Machine-learning estimates, not calculations

ML-estimated r2SCAN+rVV10 run on NiGe(001) [Pnma]/Ti2GaN(0001) [P63/mmc] stack finished: work of separation = 3.98 J/m²
ML-estimated r2SCAN+rVV10 run on Pd3Sn(100) [Pm-3m]/ScSb(100) [Fm-3m] stack finished: work of separation = 3.05 J/m²
ML-estimated r2SCAN+rVV10 run on P-3m1 ZrTe2(0001) on P-3m1 La2O3(01-11) (remark: this method failed a lab check: work of separation) finished: work of separation = 0.48 J/m²
ML-estimated r2SCAN+rVV10 run on C2/m Ni3Sn4(100) on P63/mmc LiO(0001) (remark: this method failed a lab check: work of separation) finished: work of separation = 2.68 J/m²
ML-estimated r2SCAN+rVV10 run on HoRh(110) [Pm-3m]/Ti6O(10-10) [P-31c] stack finished: work of separation = 3.39 J/m²
ML-estimated r2SCAN+rVV10 run on HgCdTe2(100) [P-4m2] [zincblende (110)]/AgInSe2(101) [I-42d] stack finished: work of separation = 0.53 J/m²
ML-estimated r2SCAN+rVV10 run on ZrTe(10-10) [P-6m2]/Cu3Au(110) [Pm-3m] stack finished: work of separation = 1.23 J/m²
ML-estimated r2SCAN+rVV10 run on SnSe2(0001) [P-3m1]/Ga3PO7(11-20) [R3m] stack finished: work of separation = 0.4 J/m²
ML-estimated r2SCAN+rVV10 run on Na2HgO2(110) [I4/mmm]/BeO(11-20) [P63mc] stack finished: work of separation = 1.13 J/m²
ML-estimated r2SCAN+rVV10 run on Bi2GeO5(100) [Cmc21]/NaN3(01-12) [R-3m] stack finished: work of separation = 0.67 J/m²
ML-estimated r2SCAN+rVV10 run on ZrN(100) [Fm-3m]/Mo(111) [Im-3m] stack finished: work of separation = 2.91 J/m²
ML-estimated r2SCAN+rVV10 run on Cu(100) [Fm-3m]/Pt2Si(100) [I4/mmm] stack finished: work of separation = 3.13 J/m²
ML-estimated r2SCAN+rVV10 run on Ca3PN(100) [Pm-3m]/Ca4Bi2O(001) [I4/mmm] stack finished: work of separation = 0.99 J/m²
ML-estimated r2SCAN+rVV10 run on P4/mmm MnPt(001) on C2/m Gd3BiO3(100) (remark: this method failed a lab check: work of separation) finished: work of separation = 2.29 J/m²
ML-estimated r2SCAN+rVV10 run on WN(10-10) [P-6m2]/KAuO2(011) [Pmmm] stack (remark: this method failed a lab check: work of separation) finished: work of separation = 0.95 J/m²
ML-estimated r2SCAN+rVV10 run on CuSe2(010) [Pnnm]/TiSi2(010) [Cmcm] stack finished: work of separation = 1.77 J/m²
ML-estimated r2SCAN+rVV10 run on P21/c Pd7Se2(10-1) on Fm-3m DyH2(110) finished: work of separation = 2.71 J/m²
ML-estimated r2SCAN+rVV10 run on Cu(100) [Fm-3m]/Ti3O(10-11) [P-31c] stack finished: work of separation = 3.52 J/m²
ML-estimated r2SCAN+rVV10 run on CuS(0001) [P63/mmc]/Hf2S(10-10) [P63/mmc] stack finished: work of separation = 2.33 J/m²
ML-estimated r2SCAN+rVV10 run on PtSi(101) [Pnma]/CuAu(110) [P4/mmm] stack finished: work of separation = 2.77 J/m²
ML-estimated r2SCAN+rVV10 run on In(101) [I4/mmm]/LaH2(110) [Fm-3m] stack finished: work of separation = 1.3 J/m²
ML-estimated r2SCAN+rVV10 run on W(111) [Im-3m]/TiTe2(0001) [P-3m1] stack finished: work of separation = 1.9 J/m²
ML-estimated r2SCAN+rVV10 run on TiSi(001) [Pnma]/TiSi2(001) [Cmcm] stack finished: work of separation = 2.8 J/m²
ML-estimated r2SCAN+rVV10 run on ThGe(100) [Fm-3m]/BaHI(001) [P4/nmm] stack (remark: this method failed a lab check: work of separation) finished: work of separation = 0.34 J/m²
ML-estimated r2SCAN+rVV10 run on TbAs(100) [Fm-3m]/TiN(100) [Fm-3m] stack finished: work of separation = 1.17 J/m²
ML-estimated r2SCAN+rVV10 run on Co2Al9(101) [P21/c]/CuInS2(101) [I-42d] stack (remark: this method failed a lab check: work of separation) finished: work of separation = 1.7 J/m²
ML-estimated r2SCAN+rVV10 run on P6/mmm ThNi2(0001) on F-43m InP(111)A (remark: this method failed a lab check: work of separation) finished: work of separation = 3.37 J/m²
ML-estimated r2SCAN+rVV10 run on K2Te(111) [Fm-3m]/Ge(110) [Fd-3m] stack finished: work of separation = 0.34 J/m²
ML-estimated r2SCAN+rVV10 run on FeNi3(110) [Pm-3m]/NdSe2(10-2) [P21/c] stack (remark: this method failed a lab check: work of separation) finished: work of separation = 2.46 J/m²
ML-estimated r2SCAN+rVV10 run on P-3m1 Ag2F(10-10) on Fm-3m Co2MnSn(100) finished: work of separation = 2.61 J/m²
ML-estimated r2SCAN+rVV10 run on CoSi(111) [P213]/Co(111) [Fm-3m] stack finished: work of separation = 3.71 J/m²
ML-estimated r2SCAN+rVV10 run on HfRu(110) [Pm-3m]/Mo5Si3(110) [I4/mcm] stack finished: work of separation = 4.12 J/m²